Calculated results with some random noise added

Compound	Space group	Case	Method	Binding energy E<sub>b</sub> (positive = bound) for Fermi level at the host's own trapped hole's level [eV]
monoclinic hafnium oxide	P2<sub>1</sub>/c	pair made of a tin atom occupying a hafnium lattice site and the lithium interstitial	approximate HSE06	-0.23